Calculated results with some random noise added

According to approximate HSE06, Au on Si's site next to Sn on Si's site in c-Si has a binding energy (positive if they attract) (Fermi level at mid-gap) of 0.2 eV.
At the approximate HSE06 level, the Al_Si-Si_Hf complex in HfSiO4 (I41/amd) (remark: Al_Si–Si_Hf can rearrange into a lower defect; the host may rearrange around Al_Si–Si_Hf(+2); the host may rearrange around Si_Hf(+2)) shows a binding energy (positive if they attract) (Al_Si(0) + Si_Hf(+2) → Al_Si–Si_Hf(+2)) of 0.27 eV.